Estimated by a model fitted to DFT

Sc2O3, Be_Sc–V_Sc complex in the -4 charge state, bixbyite by surrogate r2SCAN → migration barrier 1.92 eV
SiO2, vacancy-mediated Se_O (V_O partner) [0], α-quartz by ML-r2SCAN → migration barrier 4.78 eV
SiC (space group F-43m), Zr on the Si site paired with a Si vacancy in the -1 charge state, 3C by ML-predicted r2SCAN → rate-limiting migration barrier 4.19 eV
ZnTe (space group F-43m), +1 state of Br in interstitial configuration, zinc-blende by ML-estimated r2SCAN → rate-limiting migration barrier 0.65 eV
GaP, As_P + V_P complex, q = -1, zinc-blende by surrogate r2SCAN → kinetic barrier to long-range diffusion 2.74 eV
WSe2, diffusing Bi interstitials, q = -1, bulk 2H by ML-estimated r2SCAN → hopping barrier for long-range diffusion 1.51 eV
InP, Hf on interstitial sites in charge state +1, zinc-blende by ML-r2SCAN → energy barrier for diffusion (excluding formation) 1.68 eV
Ge, C on interstitial sites [-1], diamond-cubic by estimated HSE06 → hopping barrier for long-range diffusion 0.55 eV
ZnSe (space group F-43m), interstitially diffusing Sb [+2], zinc-blende by ML-r2SCAN → migration enthalpy 0.93 eV
YF3, As_int in charge state +3, orthorhombic by surrogate r2SCAN → migration barrier 1.58 eV
LaAlO3, -2 state of S atom at an interstitial site, rhombohedral by estimated HSE06 → migration energy 1.27 eV
BAs, -2 state of Zr_B bound to a nearest-neighbour B vacancy, zinc-blende by estimated HSE06 → migration barrier 3.88 eV
La2O3 (space group P-3m1), migration of interstitial Te, hexagonal, charge 0 by ML-r2SCAN → migration barrier 0.72 eV
SnO, interstitial Hf atom with charge +2, tetragonal by ML-predicted r2SCAN → activation energy for migration 1.38 eV
silicon, -1 state of Ag(Si) diffusing via V(Si) by ML-HSE06 → long-range migration barrier 1.79 eV
HfO2, interstitial Mn atoms in the 0 charge state, monoclinic by estimated r2SCAN → migration energy 2.61 eV